Surrogate-model predictions

{"compound": "quartz (SiO2)", "space_group": "P3221", "system": "Mg_Si-Be_i complex", "method": "ML-estimated HSE06", "pair binding energy (Mg_Si(-2) + Be_i(+2) → Mg_Si–Be_i(0)) [eV]": 4.12}
{"compound": "cubic diamond (carbon)", "system": "complex of a substitutional germanium atom and a substitutional vanadium atom", "method": "estimated HSE06", "binding energy Eb (positive = bound) for Ge_C× + vanadium_C× -> (Ge_C–vanadium_C)× [eV]": -1.07}
{"compound": "zinc-blende GaP", "system": "C on Ga's site next to S on P's site", "method": "ML-predicted HSE06", "binding energy of the neutral pair [eV]": 1.93}
{"compound": "baddeleyite-type HfO2", "system": "Cd_Hf-Sc_Hf pair", "method": "ML-predicted HSE06", "complex binding energy for total charge +1 [eV]": 0.68}
{"compound": "zinc-blende SiGe", "space_group": "F-43m", "system": "Ag on Si's site next to interstitial vanadium (V, which isn't a vacancy), an ordered alloy", "method": "surrogate DFT-HSE06", "binding energy (positive if they attract) (Fermi level at the valence band's top) [eV]": 0.82}
{"compound": "cubic GaAs", "system": "Sr at a Ga site paired with a Fe atom at an interstitial site", "method": "estimated HSE06", "binding energy (positive if they attract) (between neutral defects) [eV]": 1.18}
{"compound": "bulk 2H-MoS2", "system": "one O atom in place of a host S atom immediately neighbouring the Hf-on-Mo substitution", "method": "surrogate HSE06", "pair binding energy for a Fermi level at mid-gap [eV]": 0.42}
{"compound": "2H-WSe2", "space_group": "P63/mmc", "system": "Mg atom occupying a W site next to the W vacancy", "method": "ML-HSE06", "binding energy for E_F pinned at the valence band's top [eV]": 1.98}
{"compound": "α-Al2O3", "system": "Fe_Al-Ga_O pair", "method": "ML-estimated HSE06", "binding energy for E_F pinned at the conduction band's bottom [eV]": -0.17}
{"compound": "bixbyite Y2O3", "system": "single C atom replacing O next to one W atom in place of a host Y atom", "method": "ML-predicted HSE06", "equilibrium binding energy at the conduction band's bottom [eV]": 0.7}
{"compound": "wurtzite GaN", "space_group": "P63mc", "system": "tungsten atom occupying a gallium site next to zirconium substituting for gallium", "method": "ML-estimated HSE06", "binding energy with pair and constituents neutral [eV]": 0.42}
{"compound": "cubic Sc2O3", "system": "nearest-neighbor pair of an extra, interstitial Cu atom and interstitial Cu", "method": "ML-estimated HSE06", "binding energy associated with Cu_i(+1) + Cu_i(+2) → Cu_i–Cu_i(+3) [eV]": -0.12}